Estimates, from a fitted model

Columns: ML-estimated elastic stiffness constant C11 [GPa]; ML-estimated Debye temperature [K]; ML-estimated average volume per atom [Å³]
NbCoSe 197 312 15.35
Zr0.38Ti0.62 144 308 19.82
ordered Na1.5Li1.5CrPO7 83 439 12.17
BiAgRb2F6 75 207 19.26
Pt0.1W0.9 [Im-3m, cubic] 529 346 15.67
CoAl2Ho6 89 233 24.9
CuAs 122 256 16.40
Be2Ge3S8 66 319 21.2
MnGeS4 [I4_1/a, tetragonal] 82 281 21.7
TiFe11Gd 202 396 13.43
VTiTa 177 243 16.69
TiMn [Pm-3m, cubic] 173 433 14.00
Ga3Mg 79 270 18.65
CoRb 23.0 111 39.5
KH2Cl3 21.9 218 22.3
TaTiW 288 304 17.06
SnGd 112 229 27.8
TiMo1.2W0.8O8 146 345 15.73
Cu3CoTa2O9 233 371 11.21
ZrTa3 209 203 19.33
Pd0.96Ag0.04 231 277 14.98
La1.84Sr0.16KO4 140 333 17.63
Mo3As7 259 411 17.06
Nb0.94Mg0.06PbO3 175 318 13.80
RbBr0.3I0.7 26.8 116 46.5
F2 6.3 157 15.15
P7Ta3 323 493 15.52
ZnLu2MnO5 232 373 12.65
YVO3.96Rh0.04 245 475 13.28
Rb0.9Cs0.1CdF3 108 297 17.08
Rh2Ca3Ge3O12 249 529 11.64
Fe0.38Ni0.62 237 440 11.40